Estimates, from a fitted model

# ML-estimated C12 [gigapascals]; ML-estimated volume modulus [GPa]; ML-estimated thermal conductivity [W/(m K)]; ML-estimated modulus of elasticity [gigapascals]
Tb₂Zr₂O₇ 106 170 1.95 230
Nb(MoO₄)₂ 54 40 3.46 69
Nd₀.₂₁Y₀.₇₉ 27.2 38 10.3 53
Au₇Sn 126 140 40.9 56
Mg0.97Mn0.03O2H2 [P-3m1] 42.9 41 13.9 90
Fe₀.₃₅Mn₀.₆₅ 76 130 13.7 210
Fe₀.₈₉Nb₀.₁₁ 91 160 18.1 220
Ti₀.₉₃Cr₀.₀₇O₂ 175 210 5.3 240
MnAlPd 95 110 24.4 130
Zn₃Al₂Ge₃O₁₂ 124 170 4.11 210
BeGaP₂SnSb 38.1 72 6.3 110
Sn₀.₉₂Pb₀.₀₈ 38.7 49 20.9 50
K₃RbAl₆Br₂₂ 6.1 9 0.52 12
SrLiF₃ 41.9 79 3.51 110
ordered Cs₀.₅Rb₀.₅H 3.78 10 1.55 19
BiS [Pm3̄m] 43.1 52 4.13 48
Kr0.8Pd0.2 6.5 8 4.03 9
Cu₂Ni 132 160 184 160
CeRhCu₂ 90 110 19.8 90
As₀.₉₈S₀.₀₂ 25.6 36 5.8 62
EuClF 36.0 56 1.90 68
HgAu₂Cl₈ 10.5 14 0.71 17
BaCo₂ 37.6 55 8.3 43
Co₃Ge 141 190 25.4 180